Estimates for ideal, clean interfaces

ML-predicted r2SCAN+rVV10 gives NbIr (100) (P4/mmm) grown on TaO2 (110) (P42/mnm) a work of separation of 2.51 J/m^2.
ML-predicted r2SCAN+rVV10 predicts that Ni3P (100) (I-4) grown on Pt6Si5 (001) (P21/m) has a work of separation of 3.22 J/m^2.
ML-predicted r2SCAN+rVV10 gives LaNi2 (110) (Fd-3m) grown on BeSe (110) (F-43m) (remark: this method failed a lab check: work of separation) a work of separation of 1.35 J/m^2.
ML-predicted r2SCAN+rVV10 predicts that Zr3Te (110) (I-4) grown on KNbO3 (010) (Amm2) (remark: this method failed a lab check: work of separation) has a work of separation of 1.89 J/m^2.
ML-predicted r2SCAN+rVV10 gives I4/mmm Y2BiO2(103) on P-6m2 ZrTe(10-11) a work of separation of 1.58 J/m^2.
ML-predicted r2SCAN+rVV10 gives Pmc21 ScAlN2(010) [wurtzite (10-10)] on P41212 SiO2(001) a work of separation of 2.84 J/m^2.
ML-predicted r2SCAN+rVV10 gives Pm-3m RuAl(110) on I4/mmm La2O2Te(102) (remark: this method failed a lab check: work of separation) a work of separation of 1.13 J/m^2.
ML-predicted r2SCAN+rVV10 gives MgSiAs2 (110) (I-42d) grown on RbPrSe2 (10-11) (R-3m) a work of separation of 0.41 J/m^2.
ML-predicted r2SCAN+rVV10 predicts that TiAl (101) on orthorhombic perovskite-structured LaScO3 (100) (remark: this method failed a lab check: a work of adhesion's change between two substrates) has a work of separation of 1.78 J/m^2.
ML-predicted r2SCAN+rVV10 gives Nb3Au (111) (Pm-3n) grown on Ti2GaC (0001) (P63/mmc) a work of separation of 3.76 J/m^2.
ML-predicted r2SCAN+rVV10 predicts that Fd-3m LaPt2(111) on P63/mmc MoTe2(0001) (remark: this method failed a lab check: work of separation) has a work of separation of 1.27 J/m^2.
ML-predicted r2SCAN+rVV10 predicts that ThIr5 (0001) (P6/mmm) grown on Nb (110) (Im-3m) has a work of separation of 6.1 J/m^2.
ML-predicted r2SCAN+rVV10 gives TbHg (100) (Pm-3m) grown on TiO2 (112) (I41/amd) (remark: this method failed a lab check: work of separation) a work of separation of 2.73 J/m^2.
ML-predicted r2SCAN+rVV10 predicts that FeSe2 (010) (Pnnm) grown on Rh2S3 (001) (Pbcn) has a work of separation of 1.36 J/m^2.
ML-predicted r2SCAN+rVV10 gives Rh (111) on bismite-structured Bi2O3 (−101) (remark: this method failed a lab check: a work of adhesion's change between two substrates) a work of separation of 1.15 J/m^2.
ML-predicted r2SCAN+rVV10 predicts that C2/m NbAs2(20-1) on Fm-3m Al(110) has a work of separation of 1.76 J/m^2.